Surrogate-model predictions

surrogate HSE06 run on wurtzite gallium nitride, complex of interstitial iron and a lithium-on-gallium substitution (Fe_{i}–Li_{Ga}) (remark: shallow levels aren't counted) finished: trap level Et − Ev (2+/+) = 0.4 eV
ML-predicted HSE06 run on cubic zinc telluride, complex of a lithium-on-zinc substitution and a carbon-on-tellurium substitution (Li_{Zn}–C_{Te}) (remark: shallow levels aren't counted) finished: trap level Et − Ev (-/3-) = 0.87 eV
estimated HSE06 run on monoclinic hafnium oxide, complex of interstitial copper and interstitial chromium (Cu_{i}–Cr_{i}) (remark: shallow levels aren't counted) finished: trap level Et − Ev (+/0) = 4.53 eV
ML-HSE06 run on θ-alumina, complex of interstitial nitrogen and a fluorine-on-oxygen substitution (N_{i}–F_{O}) (remark: shallow levels aren't counted) finished: trap level Et − Ev (0/2-) = 6.34 eV
surrogate HSE06 run on monoclinic ZrO2 (P21/c), Al on Zr's site next to W on Zr's site (remark: shallow levels aren't counted) finished: trap level Et − Ev (0/-) = 3.8 eV
surrogate HSE06 run on cubic boron arsenide, complex of a vacancy on the boron sublattice and a strontium-on-boron substitution (V_{B}–Sr_{B}) (remark: shallow levels aren't counted) finished: trap level Et − Ev (+/0) = 0.46 eV
ML-predicted HSE06 run on monoclinic gallium oxide, complex of a molybdenum-on-gallium substitution and a beryllium-on-gallium substitution (Mo_{Ga}–Be_{Ga}) (remark: shallow levels aren't counted) finished: trap level Et − Ev (2+/+) = 1.79 eV
estimated HSE06 run on CaF2 (Fm-3m), C on Ca's site next to In on Ca's site (remark: shallow levels aren't counted) finished: trap level Et − Ev (3-/4-) = 8.54 eV